La₆Pr₂Si₁₂AgPt₃ (R-3m) was studied in ML-r2SCAN meta-GGA, where its bare plasma frequency ωpl equals 2.5 eV. the hafnium(10-10)/WSSe monolayer (S side down) contact was studied in ML-r²SCAN+rVV10 with HSE06 band edges (remark: this method failed a lab check), where its electron Schottky barrier equals 0.9 eV.